At the ML-HSE06 level, Va_P in Ag24As7PS32 (Cm, no. 8) (remark: further charges may be stable) shows a charge-state transition level (+/0) referenced to the VBM of 0.9 eV.
According to ML-HSE06, Sb_i in TlAlSb2 (P-4m2, no. 115) (remark: further charges may be stable) has a charge-state transition level (+/0) referenced to the VBM of 0.4 eV.
At the ML-DD-RSH-CAM level, O on As's site in SrGa2As2 (P2/m) (remark: further charges may be stable) shows a charge-state transition level (+/0) referenced to the VBM of 0.2 eV.
According to ML-HSE06, Mg on La's site in La3Cu3Bi4 (I-43d) (remark: further charges may be stable) has a charge-state transition level (+/0) referenced to the VBM of 0.0 eV.